Estimated by a model fitted to DFT

ML-estimated r²SCAN+rVV10 gives a film of Mg (0001) on V2O5 (001) (remark: this method failed a lab check: a work of adhesion's change between two substrates) a work of separation of 2.73 J/m².
ML-estimated r²SCAN+rVV10 gives Y3Ge4 (001) deposited on InGaN2 (100) [wurtzite (11-20)] (remark: this method failed a lab check: work of separation) a work of separation of 2.11 J/m².
ML-estimated r²SCAN+rVV10 gives ThN (100) deposited on TlBr (110) (remark: this method failed a lab check: work of separation) a work of separation of 0.98 J/m².
ML-estimated r²SCAN+rVV10 predicts that Fm-3m Cu(100) on P4/mbm RbAlF4(111) (remark: this method failed a lab check: work of separation) has a work of separation of 0.44 J/m².
ML-estimated r²SCAN+rVV10 predicts that Fm-3m CdF2(110) on P21/c Ca3WO6(001) has a work of separation of 1.53 J/m².
ML-estimated r²SCAN+rVV10 gives Cu2SiSe3 (010) deposited on La3TaO7 (001) a work of separation of 1.37 J/m².
ML-estimated r²SCAN+rVV10 gives P63/mmc SrIn2P2(0001) on P63mc InN(0001)A a work of separation of 2.17 J/m².
ML-estimated r²SCAN+rVV10 gives Fm-3m Co2FeAl(111) on Fm-3m Mg2Si(111) (remark: this method failed a lab check: work of separation) a work of separation of 2.69 J/m².
ML-estimated r²SCAN+rVV10 predicts that Er2O2Se (0001) deposited on ZnO (0001)A has a work of separation of 1.91 J/m².
ML-estimated r²SCAN+rVV10 gives Hf5Ge3 (10-11) deposited on ZrTe3 (001) a work of separation of 1.98 J/m².
ML-estimated r²SCAN+rVV10 predicts that Pm-3m Fe4N(111) on Im-3m Nb(111) has a work of separation of 4.39 J/m².
ML-estimated r²SCAN+rVV10 predicts that a film of La (111) on HfSiO4 (100) (remark: this method failed a lab check: a work of adhesion's change between two substrates) has a work of separation of 1.45 J/m².
ML-estimated r²SCAN+rVV10 gives Cu (100) deposited on BaNiF6 (10-10) (remark: this method failed a lab check: work of separation) a work of separation of 1.4 J/m².
ML-estimated r²SCAN+rVV10 predicts that a film of Ni (001) on LaScO3 (010) (remark: this method failed a lab check: a work of adhesion's change between two substrates) has a work of separation of 1.69 J/m².
ML-estimated r²SCAN+rVV10 predicts that Bi2O2Te (101) deposited on KSnAs (10-10) has a work of separation of 0.68 J/m².
ML-estimated r²SCAN+rVV10 gives Ar (111) deposited on ScAuSn (110) a work of separation of 0.19 J/m².
ML-estimated r²SCAN+rVV10 predicts that LaH2 (111) deposited on Ti9Se2 (100) has a work of separation of 1.91 J/m².
ML-estimated r²SCAN+rVV10 gives Fm-3m Yb(111) on P63/mmc Zr3Al3C5(0001) a work of separation of 2.11 J/m².
ML-estimated r²SCAN+rVV10 gives Ti3Se4 (10-10) deposited on Cr (110) a work of separation of 2.03 J/m².
ML-estimated r²SCAN+rVV10 gives TaN (10-10) (P-62m) deposited on AlP (111)A (remark: this method failed a lab check: work of separation) a work of separation of 2.66 J/m².
ML-estimated r²SCAN+rVV10 gives NbIr (101) deposited on TiSi (110) a work of separation of 4.01 J/m².
ML-estimated r²SCAN+rVV10 predicts that hexagonal YSi2 (10-10) deposited on cubic C (100) (remark: this method failed a lab check: work of separation) has a work of separation of 3.55 J/m².
ML-estimated r²SCAN+rVV10 predicts that Cmcm YGe(010) on Fm-3m ZrN(100) has a work of separation of 1.66 J/m².
ML-estimated r²SCAN+rVV10 predicts that YCuO2 (10-10) deposited on K2PtS2 (001) has a work of separation of 0.36 J/m².